Machine-learning estimates, not calculations

At the ML-predicted r²SCAN+rVV10 level, cubic BeS(111)B deposited on hexagonal InGaO₃(0001) shows a work of separation of 2 J/m².
At the ML-predicted r²SCAN+rVV10 level, hexagonal InN(101̄0) deposited on zircon-type ZrSiO₄(100) shows a work of separation of 0.9 J/m².
According to ML-predicted r²SCAN+rVV10, C15 PrMg₂(111) deposited on hexagonal Ti(0001) has a work of separation of 2.6 J/m².
According to ML-predicted r²SCAN+rVV10, cubic Cs₂SnCl₆(111) deposited on rhombohedral Sb₂Te₂Se(0001) has a work of separation of 0.2 J/m².
According to ML-predicted r²SCAN+rVV10, Im-3m Na(100) on Fm-3m Fe3Al(110) has a work of separation of 1.1 J/m².
According to ML-predicted r²SCAN+rVV10, hexagonal Pd₂Si(101̄0) deposited on hexagonal Nb₂GaC(0001) has a work of separation of 4.4 J/m².
According to ML-predicted r²SCAN+rVV10, hexagonal LiO(0001) deposited on orthorhombic YFeO₃(110) has a work of separation of 1.6 J/m².
At the ML-predicted r²SCAN+rVV10 level, bcc V(100) deposited on β-Mo₂N(001) shows a work of separation of 6.2 J/m².
At the ML-predicted r²SCAN+rVV10 level, fcc Al(100) deposited on tetragonal HfSiS(001) shows a work of separation of 0.5 J/m².
At the ML-predicted r²SCAN+rVV10 level, Ag(111) on a MgF₂(101) (rutile structure) substrate (remark: this method failed a lab check: a work of adhesion's change between two substrates) shows a work of separation of 0.4 J/m².
According to ML-predicted r²SCAN+rVV10, fcc Cu(110) deposited on tetragonal MnO₂(110) (remark: this method failed a lab check: work of separation) has a work of separation of 2 J/m².
According to ML-predicted r²SCAN+rVV10, Pnma HfSi(001) on C2/m TaSb2(001) has a work of separation of 2.7 J/m².
At the ML-predicted r²SCAN+rVV10 level, cubic Mg₂Sn(111) deposited on rhombohedral Ba₂NF(0001) shows a work of separation of 0.9 J/m².
At the ML-predicted r²SCAN+rVV10 level, rhombohedral KErTe₂(0001) deposited on hexagonal Li₃P(0001) shows a work of separation of 0.5 J/m².
At the ML-predicted r²SCAN+rVV10 level, In(101) on a Li₂SiO₃(100) (lithium metasilicate structure) substrate (remark: this method failed a lab check: a work of adhesion's change between two substrates) shows a work of separation of 0.3 J/m².
At the ML-predicted r²SCAN+rVV10 level, CuZn(110) on a PtCoO₂(011̄2) (delafossite structure) substrate (remark: this method has passed no lab check, and failed one on pairs that react) shows a work of separation of 2.3 J/m².
According to ML-predicted r²SCAN+rVV10, Pm-3m MgPd(110) on I4/mcm CsN3(112) (remark: this method failed a lab check: work of separation) has a work of separation of 0.7 J/m².
At the ML-predicted r²SCAN+rVV10 level, orthorhombic Ba₂PdF₆(100) deposited on cubic TiPtGe(100) shows a work of separation of 1.9 J/m².
At the ML-predicted r²SCAN+rVV10 level, Fdd2 Ba3P4(010) on Pnma Sn2S3(001) shows a work of separation of 0.7 J/m².
At the ML-predicted r²SCAN+rVV10 level, cubic TaIr₃(110) deposited on monoclinic Ga₂Se₃(010) (remark: this method failed a lab check: work of separation) shows a work of separation of 2.6 J/m².
At the ML-predicted r²SCAN+rVV10 level, Pt(111) on a TiAl-terminated Ti₃AlN(001) (antiperovskite structure) substrate (remark: this method has passed no lab check, and failed one on pairs that react) shows a work of separation of 5 J/m².
According to ML-predicted r²SCAN+rVV10, cubic BaNbO₃(100) deposited on A15 Nb₃Au(100) has a work of separation of 2.6 J/m².
At the ML-predicted r²SCAN+rVV10 level, Im-3m Na(111) on Pm-3n Nb3Pt(110) shows a work of separation of 1.7 J/m².
At the ML-predicted r²SCAN+rVV10 level, cubic BAs(110) deposited on orthorhombic BiInO₃(100) shows a work of separation of 1.7 J/m².
At the ML-predicted r²SCAN+rVV10 level, hexagonal MoSe₂(0001) deposited on orthorhombic PdF₄(110) shows a work of separation of 0.6 J/m².
According to ML-predicted r²SCAN+rVV10, Pmmn Cu3Al(100) on Fddd Ag2SO4(001) (remark: this method failed a lab check: work of separation) has a work of separation of 1.5 J/m².
According to ML-predicted r²SCAN+rVV10, fcc Co(110) deposited on fcc Pb(100) has a work of separation of 2.4 J/m².
At the ML-predicted r²SCAN+rVV10 level, hexagonal TaB₂(101̄2) deposited on orthorhombic PtGeSe(010) (remark: this method failed a lab check: work of separation) shows a work of separation of 2.2 J/m².
At the ML-predicted r²SCAN+rVV10 level, tetragonal Sn(110) deposited on cubic LaSb(100) shows a work of separation of 1 J/m².
At the ML-predicted r²SCAN+rVV10 level, scheelite-type ZrGeO₄(112) deposited on zircon-type TbVO₄(100) shows a work of separation of 1.7 J/m².
At the ML-predicted r²SCAN+rVV10 level, Sc(0001) on a Ti-terminated Ti₃AlC₂(0001) (312 MAX structure) substrate (remark: this method has passed no lab check, and failed one on pairs that react) shows a work of separation of 3.1 J/m².
According to ML-predicted r²SCAN+rVV10, cubic Ir(100) deposited on cubic NiAl(111) has a work of separation of 5 J/m².